Machine-learning estimates, not calculations

{"formula": "monoclinic hafnia", "sg": "#14", "case": "indium-iron pair (In_Hf–Fe_Hf)", "xc": "ML-DFT-HSE06", "binding energy (positive if they attract) (Fe_Hf(+1) + In_Hf(0) → Fe_Hf–In_Hf(+1)) [eV]": 0.36}
{"formula": "cadmium telluride (CdTe)", "case": "nickel-hydrogen pair (Niᵢ–Hᵢ)", "xc": "ML-predicted DFT-HSE06", "binding energy (positive if they attract) (H_i(+1) + Ni_i(0) → H_i–Ni_i(+1)) [eV]": 0.28}
{"formula": "rutile SnO2", "sg": "P42/mnm", "case": "As on O's site next to Mg on Sn's site", "xc": "ML-estimated DFT-HSE06", "binding energy (positive if they attract) (Fermi level at mid-gap) [eV]": 4.19}
{"formula": "cubic diamond (carbon)", "case": "zinc-lutetium pair (Zn_C–Lu_C)", "xc": "ML-predicted DFT-HSE06", "binding energy (positive if they attract) (Fermi level at mid-gap) [eV]": 4.71}
{"formula": "magnesium oxide (MgO)", "case": "copper-arsenic pair (Cuᵢ–As_Mg)", "xc": "estimated DFT-HSE06", "binding energy (positive if they attract) (As_Mg(-1) + Cu_i(+1) → As_Mg–Cu_i(0)) [eV]": 1.62}
{"formula": "wurtzite GaN", "sg": "P63mc", "case": "Y on Ga's site next to a vacancy of Ga", "xc": "estimated DFT-HSE06", "binding energy (positive if they attract) (Fermi level at the conduction band's bottom) [eV]": 0.57}
{"formula": "β-silicon nitride", "sg": "#176", "case": "chromium-barium pair (Crᵢ–Ba_Si)", "xc": "ML-DFT-HSE06", "binding energy (positive if they attract) (between neutral defects) [eV]": 4.61}
{"formula": "zinc-blende GaP", "sg": "F-43m", "case": "Al on Ga's site next to S on P's site", "xc": "ML-estimated DFT-HSE06", "binding energy (positive if they attract) (between neutral defects) [eV]": 0.07}
{"formula": "silicon (Si)", "case": "complex formed by an interstitial vanadium atom and an interstitial fluorine atom", "xc": "surrogate DFT-HSE06", "binding energy (positive if they attract) (between neutral defects) [eV]": 1.82}
{"formula": "indium phosphide (InP)", "case": "scandium-carbon pair (Sc_In–C_P)", "xc": "ML-predicted DFT-HSE06", "binding energy (positive if they attract) (between neutral defects) [eV]": 0}
{"formula": "cubic yttria", "sg": "#206", "case": "vacancy-molybdenum pair (V_Y–Mo_Y)", "xc": "surrogate DFT-HSE06", "binding energy (positive if they attract) (Mo_Y(+2) + v_Y(0) → Mo_Y–v_Y(+2)) [eV]": 1.3}
{"formula": "hafnium silicate (HfSiO₄)", "sg": "#141", "case": "titanium-nitrogen pair (Ti_Hf–N_O)", "xc": "ML-estimated DFT-HSE06", "binding energy (positive if they attract) (N_O(+5) + Ti_Hf(0) → N_O–Ti_Hf(+5)) [eV]": 0.6}
{"formula": "InGaZnO4", "sg": "P2/m", "case": "Al on Ga's site next to Fe on Ga's site, an ordered alloy", "xc": "estimated DFT-HSE06", "binding energy (positive if they attract) (Al_Ga(0) + Fe_Ga(-1) → Al_Ga–Fe_Ga(-1)) [eV]": 0.05}
{"formula": "monoclinic zirconium dioxide", "sg": "#14", "case": "vacancy-sulfur pair (V_O–S_O)", "xc": "ML-estimated DFT-HSE06", "binding energy (positive if they attract) (S_O(+2) + v_O(+2) → S_O–v_O(+4)) [eV]": 0.34}
{"formula": "4H-SiC", "sg": "P63mc", "case": "S on C's site next to interstitial Cl", "xc": "surrogate DFT-HSE06", "binding energy (positive if they attract) (S_C(0) + Cl_i(-1) → S_C–Cl_i(-1)) [eV]": 0.75}
{"formula": "α-quartz SiO2", "sg": "P3221", "case": "I on O's site next to P on O's site", "xc": "estimated DFT-HSE06", "binding energy (positive if they attract) (between neutral defects) [eV]": 3.68}
{"formula": "gallium arsenide (GaAs)", "case": "magnesium-germanium pair (Mg_Ga–Ge_Ga)", "xc": "ML-DFT-HSE06", "binding energy (positive if they attract) (between neutral defects) [eV]": 1.64}
{"formula": "aluminum nitride (AlN)", "case": "lithium-tin pair (Liᵢ–Sn_Al)", "xc": "surrogate DFT-HSE06", "binding energy (positive if they attract) (Sn_Al(-1) + Li_i(+1) → Sn_Al–Li_i(0)) [eV]": 1.12}
{"formula": "bixbyite In2O3", "sg": "Ia-3", "case": "Si on O's site next to a vacancy of In", "xc": "ML-predicted DFT-HSE06", "binding energy (positive if they attract) (Si_O(+2) + v_In(0) → Si_O–v_In(+2)) [eV]": 6.71}
{"formula": "hexagonal La2O3", "sg": "P-3m1", "case": "interstitial N next to interstitial Ni", "xc": "ML-predicted DFT-HSE06", "binding energy (positive if they attract) (N_i(+1) + Ni_i(+1) → N_i–Ni_i(+2)) [eV]": 0.38}
{"formula": "aluminum arsenide (AlAs)", "case": "phosphorus-beryllium pair (P_As–Be_Al)", "xc": "surrogate DFT-HSE06", "binding energy (positive if they attract) (Be_Al(-1) + P_As(0) → Be_Al–P_As(-1)) [eV]": 0.05}
{"formula": "molybdenite (molybdenum disulphide)", "sg": "#194", "case": "vacancy-nitrogen pair (V_S–N_S)", "xc": "ML-estimated DFT-HSE06", "binding energy (positive if they attract) (Fermi level at the conduction band's bottom) [eV]": -0.1}
{"formula": "α-aluminum oxide", "case": "carbon-calcium pair (Cᵢ–Ca_Al)", "xc": "ML-estimated DFT-HSE06", "binding energy (positive if they attract) (Ca_Al(-1) + C_i(0) → Ca_Al–C_i(-1)) [eV]": 0.53}
{"formula": "CuAu-I ordered InGaAs2", "sg": "P-4m2", "case": "In on Ga's site next to Zn on Ga's site, an ordered alloy", "xc": "ML-DFT-HSE06", "binding energy (positive if they attract) (between neutral defects) [eV]": -0.03}